## MoP on AlAs(110)
ML-DFT-r2SCAN results
interfacial energy γ: 1.52 J/m2

## V2AlC on Ge(001)
ML-DFT-r2SCAN results
interfacial energy γ: 0.84 J/m2

## YAg/In2AsP(001) metal-semiconductor junction
ML-DFT-r2SCAN results
interfacial energy γ: -1.61 J/m2

## NbRh3 on CdS(0001)
ML-DFT-r2SCAN results
interfacial energy γ: 0.82 J/m2

## Au5Sn on AlAs(001)
ML-DFT-r2SCAN results
interfacial energy γ: 0.31 J/m2

## SrGe/AlN(10-10) metal-semiconductor junction
ML-DFT-r2SCAN results
interfacial energy γ: 1.72 J/m2

## Au2Pb/InAlP2(001) metal-semiconductor junction
ML-DFT-r2SCAN results
interfacial energy γ: 0.43 J/m2

## NbNi3/ZnS(110) metal-semiconductor junction
ML-DFT-r2SCAN results
interfacial energy γ: 1.21 J/m2

## Au3In/AlP(110) metal-semiconductor junction
ML-DFT-r2SCAN results
interfacial energy γ: 0.63 J/m2

## TaNi2Ga/Si(100) metal-semiconductor junction
ML-DFT-r2SCAN results
interfacial energy γ: 0.48 J/m2

## NiGe/β-Ga2O3(-201) metal-semiconductor junction
ML-DFT-r2SCAN results
interfacial energy γ: 1.50 J/m2

## YIn/AlAs(110) metal-semiconductor junction
ML-DFT-r2SCAN results
interfacial energy γ: -0.51 J/m2

## Er on AlSb(001)
ML-DFT-r2SCAN results
interfacial energy γ: -1.65 J/m2

## Re/GaP(100) metal-semiconductor junction
ML-DFT-r2SCAN results
interfacial energy γ: 1.34 J/m2

## Be2Fe/GaAs(100) metal-semiconductor junction
ML-DFT-r2SCAN results
interfacial energy γ: 2.01 J/m2

## TaMoN/AlN(000-1) metal-semiconductor junction
ML-DFT-r2SCAN results
interfacial energy γ: 0.70 J/m2